# Surrogate-model predictions for real and hypothetical materials (not first-principles results)

ML-DFT (r2SCAN) predicts that Pt3In in contact with InAlAs2(001) has an areal energy density of the interface of 0.23 J m⁻².
ML-DFT (r2SCAN) gives Sc3Si5 in contact with AlN(0001) an areal energy density of the interface of 1.38 J m⁻².
ML-DFT (r2SCAN) predicts that ScH2 in contact with InP(110) has an areal energy density of the interface of 0.10 J m⁻².
ML-DFT (r2SCAN) gives ZrGa2 in contact with AlN(0001) an areal energy density of the interface of 2.09 J m⁻².
ML-DFT (r2SCAN) gives V3Sb on AlGaAs2(001) an areal energy density of the interface of 0.93 J m⁻².
ML-DFT (r2SCAN) predicts that TaGe2 in contact with AlGaSb2(110) has an areal energy density of the interface of 1.15 J m⁻².
ML-DFT (r2SCAN) gives PdCu on CdSe(000-1) an areal energy density of the interface of 0.61 J m⁻².
ML-DFT (r2SCAN) predicts that TiZn2 on 4H-SiC(000-1) has an areal energy density of the interface of 1.18 J m⁻².